Task: estimate the ML-r²SCAN+rVV10 result for As2 Ga2 Zn1 (space group Pmm2, no. 25).
Answer: predicted band gap E_g 0.00 eV

Task: estimate the ML-DFT-r2SCAN result for Ga/Ti site exchange in Ga1 Ni2 Ti3 (space group P63/mmc, no. 194) (charge: 0).
Answer: site-exchange energy for two neighboring atoms 0.85 eV

Task: estimate the ML-DFT-r2SCAN result for Ga1 Hf1 N1 (space group P4/nmm, no. 129).
Answer: predicted band gap E_g 0.00 eV

Q: What does ML-RPBE give for Ca3 Pd3 Sc1 Zn10(321) surface (space group I4/m, no. 87)?
A: The RPBE ΔE_ads(*H) is -0.24 eV.

Q: What does ML-r²SCAN+rVV10 give for Hf27.1Al13.4O29.7N29.7 glass (remark: a learned potential made the glass)?
A: The elastic modulus is 169 GPa.

Task: estimate the ML model of a learned potential result for amorphous As28Ge72.
Answer: mass density (ρ) 4.89 g cm⁻³

Q: What does ML-r²SCAN+rVV10 give for the 1L WS2/CoSi2(111) interface?
A: The unrelaxed separation energy per unit area is 0.36 J/m².

Q: What does ML-r²SCAN+rVV10 give for BaCaF4 (space group Cmc21) (temperature: 300)?
A: The isotope-pure κ_ph at T = 300 K, averaged over directions (BTE, r2SCAN) is 1.37 W m-1 K-1.

Task: estimate the ML-r²SCAN+rVV10 with HSE06 band edges result for a rhodium antisite on the sulfur site in Fe1 Rh2 S4 (space group Fd-3m, no. 227) (in the growth that favours it most) (remark: further charges may be stable).
Answer: formation energy with the Fermi level at midgap 2.34 eV

Task: estimate the ML-r²SCAN+rVV10 result for P2 Sr2 Zn1 (space group I4/mmm, no. 139).
Answer: CBM effective mass 0.56 mₑ

Task: estimate the ML-r²SCAN+rVV10 with HSE06 band edges result for Ru(0001) on YPO4(100) (zircon structure).
Answer: n-type Schottky barrier height 3.72 eV

Task: estimate the ML-r²SCAN+rVV10 result for Ir2 Se3 (space group R-3c, no. 167).
Answer: predicted band gap E_g 0.63 eV

Task: estimate the ML-DFT-r2SCAN result for In1 O8 P2 Y1 (space group I-4m2, no. 119).
Answer: CBM effective mass 0.50 mₑ

Task: estimate the ML-DFT-r2SCAN result for Ba2TlZnF8 (space group P2/m).
Answer: shear modulus 22.1 GPa

Q: What does ML-DFT-HSE06 give for magnesium incorporated on the scandium sublattice in calcium ferrite-type SrSc2O4 (remark: further charges may be stable)?
A: The E(0/-1) - E_VBM is 0.57 eV.

Q: What does ML-DFT-r2SCAN give for a neutral missing germanium atom in Ge3 Li3 Lu2 Pt6 (space group P4/mmm, no. 123) (Ge-rich)?
A: The E_form is 1.57 eV.

Q: What does ML-DFT-r2SCAN give for the Ca/BeTe(110) contact?
A: The interface energy per unit area is -3.02 J/m².

Task: estimate the ML-DFT-HSE06 result for In2 Se1 Te3 Zn1 (space group P1, no. 1).
Answer: optical permittivity ε_opt 7.92

Q: What does an ML model of a learned potential give for Si22.3Al11.8Sr1.8O64.1 glass?
A: The mass density (ρ) is 2.46 g cm⁻³.

Q: What does ML-DFT-HSE06 give for Ti27.7Si8.7O45.2N18.4 glass (remark: a learned potential made the glass)?
A: The predicted E_g (with band tails) is 2.88 eV.

Task: estimate the ML-DFT-r2SCAN result for Cu1 La4 Rh1 (space group P21/m, no. 11).
Answer: bulk modulus B_0 38.5 GPa

Q: What does an ML model of the study of adsorption in HSE06+D4 (starting from r²SCAN's structures) give for the (10-11) surface of Nb2GaC (space group P63/mmc)?
A: The CO adsorption energy (HSE06+D4) is -2.52 eV.

Task: estimate the ML-DFT-r2SCAN result for Ba1 In1 Pd1 Zn1 (space group P4mm, no. 99).
Answer: bulk modulus B_0 42.5 GPa

Task: estimate the ML-r²SCAN+rVV10 with HSE06 band edges result for the AgMg(110)/quartz-structured SiO2(0001) interface.
Answer: n-type Schottky barrier height 1.82 eV